Crystal, Symmetry, System, Theory, Remark, Result
Ag2 Hg1 S4 Sn1, I-42m, "single Ag ↔ Hg site swap, charge: 0", ML-r2SCAN meta-GGA, -, energy to exchange two nearby atoms 0.15 eV
Co1 Lu1 Ti5, P4/mmm, -, ML-r2SCAN meta-GGA, -, plasma frequency 2.71 eV
Gd2 Mg3 O12 Si3, Pm, -, ML-r²SCAN+U and HSE06, -, electronic permittivity 3.03
Ir1 Pd1 Ru1, Imm2, -, ML-r2SCAN meta-GGA, -, plasma frequency 6.66 eV
Pm-3m ThRh3(100) on I-43m Li3NbO4(100), -, -, ML-r²SCAN+rVV10, this method failed a lab check, work of separation 1.40 J/m²
B3 Be1 Si2 Y5, Immm, -, "ML-r²SCAN, quasi-harmonic to first order", -, mean linear thermal expansion at 300 K by r2SCAN 9.3 10⁻⁶/K
BiBrH2, P42/mnm, -, ML-r²SCAN+rVV10, -, energy of formation -0.18 eV per atom
BaAc9Ge2S8, P1, -, ML-r²SCAN+rVV10, -, energy of formation -2.08 eV per atom
Ca2 Sb1 Sn1, P63/mmc, -, ML-r2SCAN meta-GGA, -, bulk modulus 37.9 GPa
Pnma PbCl2(100) on Pm-3m SrTiO3(100), -, -, ML-r²SCAN+rVV10 with HSE06 band edges, -, valence offset (film less substrate) -0.09 eV
O2 Te1, Fdd2, point defect N(Te), ML-r²SCAN with HSE06 band edges, further charges may be stable, transition level above valence band (0/-1) 1.40 eV
LuB2/diamond(001) metal-semiconductor junction, -, -, ML-r²SCAN with HSE06 band edges, this method failed a lab check, electron barrier 4.22 eV
amorphous As20Ge20Si60, -, -, ML-r²SCAN+rVV10, a learned potential made the glass, density 4.06 g/cm³
Cu1 Mg2 Ni3 Pt6 Zn1, Pm, -, ML-r2SCAN meta-GGA, -, resistivity at 300 K 10.5 μΩ cm
Cd1 Cu2 Se2 Si1 Te2, Fmm2, point defect In(Cd), ML-r²SCAN+rVV10 with HSE06 band edges, further charges may be stable, transition level above valence band (+1/0) 0.99 eV
Ge1 S1, Pca21, point defect Ga(Ge), ML-HSE06 hybrid DFT, further charges may be stable, transition level above valence band (0/-1) 0.67 eV